Estimated by a model fitted to DFT

crystal; symmetry; case; theory; remark; result
monoclinic HfO2; P21/c; nearest-neighbor pair of a Hf_i interstitial and Li substituting for Hf; ML-estimated HSE06; shallow levels aren't counted; transition level above valence band (-2/-3) 5.57 eV
4H-SiC; -; C on the Si site next to Se at a Si site; surrogate HSE06; shallow levels aren't counted; transition level above valence band (+1/0) 2.11 eV
ZrO2; P42/nmc; interstitial C in charge state -2, tetragonal; ML-HSE06; -; kinetic barrier to long-range diffusion 1.64 eV
α-Al2O3; -; As_O-O_i complex; surrogate HSE06; shallow levels aren't counted; ε(+5/+4) above the valence band maximum 0.4 eV